Ga$_{8}$Ag$_{2}$Pt (Cmmm, no. 65) / ML-DFT-r2SCAN / imaginary part of the dielectric constant due to interband transitions at 1.25 eV 47